ML-r2SCAN+rVV10 with HSE06 band edges gives a rutile RuO2(100)/orthorhombic MgTi2O5(001) Schottky contact (remark: this method failed a lab check) an electron barrier of 2.19 eV. ML-r2SCAN+rVV10 with HSE06 band edges gives Fd-3m LaRh2(111) on Fm-3m MgO(100) (remark: this method failed a lab check) an electron barrier of 2.49 eV. ML-r2SCAN+rVV10 with HSE06 band edges predicts that a fcc Ag(100)/post-perovskite CaPtO3(001) Schottky contact (remark: this method failed a lab check) has an electron barrier of 1.67 eV. ML-r2SCAN+rVV10 with HSE06 band edges gives Im-3m Fe(110) on F-43m InP(110) (remark: this method failed a lab check) an electron barrier of 0.12 eV. ML-r2SCAN+rVV10 with HSE06 band edges gives a hexagonal TaS2(0001)/hexagonal BN(0001) Schottky contact (remark: this method failed a lab check) an electron barrier of 4.51 eV. ML-r2SCAN+rVV10 with HSE06 band edges gives a C15 YPt2(100)/hexagonal CaIn2P2(10-10) Schottky contact, fit 2 (remark: this method failed a lab check) an electron barrier of 1.27 eV. ML-r2SCAN+rVV10 with HSE06 band edges gives a tetragonal ZrAl3(101)/tetragonal ZnSnAs2(100) Schottky contact, fit 3 (remark: this method failed a lab check) an electron barrier of 0.29 eV. ML-r2SCAN+rVV10 with HSE06 band edges predicts that an orthorhombic NiSi(001)/orthorhombic MgB4(100) Schottky contact (remark: this method failed a lab check) has an electron barrier of 1.00 eV. ML-r2SCAN+rVV10 with HSE06 band edges predicts that a hexagonal Pt2Ge(10-10)/ScVTe4(101) (I41/amd) Schottky contact (remark: this method failed a lab check) has an electron barrier of 0.36 eV. ML-r2SCAN+rVV10 with HSE06 band edges predicts that a D03 Fe3Si(110)/hexagonal AlN(10-10) Schottky contact, fit 2 (remark: this method failed a lab check) has an electron barrier of 2.85 eV. ML-r2SCAN+rVV10 with HSE06 band edges gives a cubic SrPd2(111)/cubic CaS(100) Schottky contact (remark: this method failed a lab check) an electron barrier of 0.59 eV. ML-r2SCAN+rVV10 with HSE06 band edges predicts that a fcc Au(111)/hexagonal AlN(0001)A Schottky contact (remark: this method failed a lab check) has an electron barrier of 2.96 eV. ML-r2SCAN+rVV10 with HSE06 band edges predicts that P4/mbm YB4(100) on I-42m Cu2CdSnTe4(001) (remark: this method failed a lab check) has an electron barrier of 0.22 eV. ML-r2SCAN+rVV10 with HSE06 band edges predicts that an orthorhombic Ag3Sn(100)/tetragonal BaCu2O2(100) Schottky contact (remark: this method failed a lab check) has an electron barrier of 1.31 eV. ML-r2SCAN+rVV10 with HSE06 band edges gives a rutile IrO2(100)/chalcopyrite CuAlTe2(110) Schottky contact (remark: this method failed a lab check) an electron barrier of 1.66 eV. ML-r2SCAN+rVV10 with HSE06 band edges predicts that a hexagonal ZrNi3(0001)/orthorhombic LaGaO3(110) Schottky contact (remark: this method failed a lab check) has an electron barrier of 2.08 eV.